Machine-learning estimates, not calculations

## HfO2 (Pca21), B on Hf's site next to Ca on Hf's site
ML-HSE06 results
remark: shallow levels aren't counted
transition level ε(1+/0) measured down from the CBM: 5.19 eV

## rutile TiO2 (P42/mnm), Al on Ti's site next to Ge on Ti's site
ML-estimated HSE06 results
remark: shallow levels aren't counted
transition level ε(1+/1−) measured down from the CBM: 3.01 eV

## beta-Ga2O3 (C2/m), Zn on Ga's site next to interstitial Cl
ML-predicted HSE06 results
remark: shallow levels aren't counted
transition level ε(0/1−) measured down from the CBM: 0.9 eV

## 4H-SiC, oxygen–tin defect pair (O$_{\mathrm{C}}$–Sn$_{\mathrm{Si}}$)
ML-estimated HSE06 results
remark: shallow levels aren't counted
transition level ε(1+/0) measured down from the CBM: 1.18 eV

## bixbyite In2O3 (Ia-3), Zr on In's site next to interstitial Cr
estimated HSE06 results
remark: shallow levels aren't counted
transition level ε(2+/1+) measured down from the CBM: 0.52 eV

## diamond cubic Si (Fd-3m), interstitial C next to interstitial Cl
surrogate HSE06 results
remark: shallow levels aren't counted
transition level ε(1+/0) measured down from the CBM: 0.68 eV

## w-AlN, molybdenum–chromium defect pair (Mo$_{\mathrm{Al}}$–Cr$_{\mathrm{i}}$)
ML-HSE06 results
remark: shallow levels aren't counted
transition level ε(1+/0) measured down from the CBM: 1.95 eV

## hafnon (HfSiO$_4$), carbon–hydrogen defect pair (C$_{\mathrm{O}}$–H$_{\mathrm{i}}$)
estimated HSE06 results
remark: shallow levels aren't counted
transition level ε(3+/1+) measured down from the CBM: 4.9 eV